Surrogate-model predictions

{"formula": "3C-CSi", "case": "Pt_Si–Na_Si", "xc": "ML-predicted HSE06", "binding energy of the complex for E_F at the CBM (energy cost of separating the pair) [eV]": -0.38}
{"formula": "monoclinic HfO2", "sg": "P21/c", "case": "Be on Hf's site next to Si on O's site", "xc": "ML-HSE06", "binding energy of the complex for Be_Hf⁻² + Si_O⁰ → (Be_Hf-Si_O)⁻² (energy cost of separating the pair) [eV]": 1.87}
{"formula": "α-quartz O₂Si", "sg": "No. 154", "case": "Ca_Si–As_O", "xc": "estimated HSE06", "binding energy of the complex for E_F at the VBM (energy cost of separating the pair) [eV]": 6.48}
{"formula": "AlN", "case": "Niᵢ–Zn_Al", "xc": "surrogate HSE06", "binding energy of the complex for E_F at the VBM (energy cost of separating the pair) [eV]": 0.59}
{"formula": "beta-Ga2O3", "sg": "C2/m", "case": "Sc on Ga's site next to interstitial Be", "xc": "estimated HSE06", "binding energy of the complex for Sc_Ga⁰ + Beᵢ⁺² → (Sc_Ga-Beᵢ)⁺² (energy cost of separating the pair) [eV]": 0.07}
{"formula": "Si", "case": "Cuᵢ–Te_Si", "xc": "estimated HSE06", "binding energy of the complex for Te_Si⁺² + Cuᵢ⁺¹ → (Te_Si-Cuᵢ)⁺³ (energy cost of separating the pair) [eV]": -0.7}
{"formula": "GaN", "case": "Hᵢ–Beᵢ", "xc": "ML-predicted HSE06", "binding energy of the complex for Beᵢ⁺² + Hᵢ⁻¹ → (Beᵢ-Hᵢ)⁺¹ (energy cost of separating the pair) [eV]": 2.06}
{"formula": "hexagonal GeO₂", "case": "Ca_Ge–Al_Ge", "xc": "ML-predicted HSE06", "binding energy of the complex for Al_Ge⁰ + Ca_Ge⁺² → (Al_Ge-Ca_Ge)⁺² (energy cost of separating the pair) [eV]": 1.49}